Output of a DFT surrogate for real and hypothetical materials.

ML-r2SCAN run on Cu5Al (space group Cmmm, orthorhombic) finished: electrical resistivity at 300 K = 3.70 micro-ohm cm
ML-r2SCAN run on PdCu2Bi (space group Fm-3m) finished: electrical resistivity at 300 K = 20.2 micro-ohm cm